orthorhombic Mg2SiS4(121) (No. 62), from the bulk band edges by ML-r2SCAN+rVV10 → ionization potential 6.89 eV
Ca2V2O7 (101) (P-1)/Y2SiO5 (11-1) (C2/c) heterojunction by ML-r2SCAN+rVV10 with HSE06 band edges → valence offset (film less substrate) -0.35 eV